Estimates, from a fitted model

Columns: ML-estimated bandgap [electron volts]; ML-estimated Young modulus [GPa]; ML-estimated melting point T_m [K]; ML-estimated average volume per atom [Å³]; ML-estimated enthalpy of formation ΔH_f [eV atom⁻¹]
Co₀.₉₉P₃Si₃Zr₀.₀₁ = 1.42, 220, 1402, 15.45, -0.40
Pb0.9Zn0.1HfO3 = 3.61, 160, 1783, 13.95, -2.73
ZnErCsS₃ = 3.33, 51, 1575, 26.5, -1.78
Sr₃Er₂As₄S₁₆ = 2.32, 45, 1090, 24.1, -1.11
GaKTiO₄ = 4.55, 66, 1385, 15.89, -2.69
Ta₄Rb₂O₁₁ = 3.91, 170, 1904, 14.75, -2.97
Pb₀.₉₃Sr₀.₀₇Se = 0.33, 67, 1332, 29.0, -0.59
Zr₀.₂Y₀.₈Ni₀.₉₆Bi = 0.17, 130, 1603, 21.5, -0.75
Ba₂Mn₁.₉₅Pd₀.₀₅Sb₂O (space group P6₃/mmc, no. 194) = 0.57, 66, 1431, 27.5, -1.29
Ta₂Sm₂I₂O₇ = 2.95, 100, 1840, 17.13, -3.05
GaNaSe₂ = 2.93, 37, 1042, 24.2, -1.02
Mg0.49Cu0.51O (space group P63mc) = 1.78, 190, 1787, 9.82, -1.91
CsPr₁.₉₅La₀.₀₅OsO₆ = 1.33, 110, 1844, 15.78, -2.61
GaLaSSeO = 2.36, 80, 1446, 20.6, -2.19
Nd₂C₂O₇ (space group Fd3̄m, no. 227) = 5.80, 120, 1510, 12.29, -2.77
FeSi₂C₂Cl₂ = 1.72, 71, 1097, 16.52, -0.50
AgYSiN₀.₀₂S₃.₉₈ = 3.05, 63, 1299, 21.5, -1.26
Ag₃V₃Sr₂K₆S₁₄ = 1.74, 29, 1091, 25.7, -1.21
LaPS4 = 3.56, 49, 1345, 24.1, -1.34
Al₀.₃Ga₀.₇P = 2.35, 130, 1747, 20.3, -0.60
Cu₀.₀₈Ag₀.₉₂InTe₂ = 0.97, 39, 1005, 32.5, -0.29
BiFe₀.₉₉Ni₀.₀₁O₃ = 2.26, 110, 1324, 12.91, -1.47
CsLi₈B₂₁O₃₆ = 7.08, 80, 1030, 9.90, -2.68
MoMnCa₂O₆ = 1.48, 160, 1737, 11.94, -2.67